Properties predicted by machine learning for known or invented materials (not simulated directly):

Calculations on Ta₃Al₃BiAsO₁₆ (space group I4₁/amd) (temperature: 300) with ML-DFT (r2SCAN) yield an isotopically pure average lattice thermal conductivity at 300 K (r2SCAN, BTE) of 6.2 W m-1 K-1.

With ML-r2SCAN+rVV10, we obtain for Mg₂CdSe₃ (space group Cc) (calculated at 300 K) a κ_lat without phonon-isotope scattering of 5.6 W m-1 K-1.

With ML-r2SCAN+U, we obtain for Li₂FeScSi₄O₁₂ (space group C2) (calculated at 300 K) a κ_lat without phonon-isotope scattering of 4.0 W m-1 K-1.

With ML-DFT (r2SCAN), we obtain for Li₂CdGeAu₄S₆ (space group P2₁/m) (calculated at 300 K) a κ_lat without phonon-isotope scattering of 0.95 W m-1 K-1.

With ML-r2SCAN+rVV10, we obtain for ordered Mg₀.₂Zn₀.₈S (space group P3m1) an isotopically pure average lattice thermal conductivity at 300 K (r2SCAN, BTE) of 20.4 W m-1 K-1.

With ML-DFT (r2SCAN), we obtain for NaHfAg₃Te₂Se₂ (space group P2₁) an isotopically pure average lattice thermal conductivity at 300 K (r2SCAN, BTE) of 0.38 W m-1 K-1.

Calculations on Be₆Te₇Se₁₁ (space group P1̄) (calculated at 300 K) with ML-DFT (r2SCAN) yield a κ_lat without phonon-isotope scattering of 1.37 W m-1 K-1.

With ML-r2SCAN+rVV10, we obtain for Ba₃LaScSe₆ (space group R3̄c) (calculated at 300 K) a κ_lat without phonon-isotope scattering of 1.55 W m-1 K-1.

Calculations on Sr7Zr(BO3)6 (space group R-3) (at 300 K) with ML-DFT (r2SCAN) yield a κ_lat without phonon-isotope scattering of 1.07 W m-1 K-1.

With ML-r2SCAN+rVV10, we obtain for CuAlSi₂As₄ (space group Pmn2₁) (temperature: 300) an isotopically pure average lattice thermal conductivity at 300 K (r2SCAN, BTE) of 26.0 W m-1 K-1.

Calculations on Pb3CdI8 (space group R-3m) (at 300 K) with ML-r2SCAN+rVV10 yield a κ_lat without phonon-isotope scattering of 0.58 W m-1 K-1.

With ML-DFT (r2SCAN), we obtain for Cd₂SnGeP₄ (space group I4̄) (temperature: 300) an isotopically pure average lattice thermal conductivity at 300 K (r2SCAN, BTE) of 15.1 W m-1 K-1.